Formula & Symmetry & Functional & Average electron effective mass [mₑ] \\
\hline
monoclinic ReH$_{22}$C$_{23}$N$_{10}$Cl$_6$ & Cc, No. 9 & ML-r²SCAN+rVV10 & 14 \\
triclinic B$_{12}$C$_2$LiNa & P$\bar{1}$, No. 2 & ML-DFT (r2SCAN) & 0.6 \\
monoclinic Cl$_7$Cs$_4$U & P2/c, No. 13 & ML-r²SCAN+U+rVV10 & 1.9 \\
monoclinic Ca$_2$F$_7$K$_3$ & C2, No. 5 & ML-DFT (r2SCAN) & 0.6 \\
monoclinic Mg$_3$O$_5$Ti & C2/m, No. 12 & ML-DFT (r2SCAN) & 2.7 \\
MnAs4H8Cl2 & C2/m & ML-r²SCAN+rVV10 & 1.0 \\
monoclinic F$_9$MgPtTb & P2/c, No. 13 & ML-DFT (r2SCAN) & 7 \\
monoclinic Ag$_6$Mg$_3$P$_8$S$_{32}$Zn$_6$ & Pc, No. 7 & ML-r²SCAN+rVV10 & 1.6 \\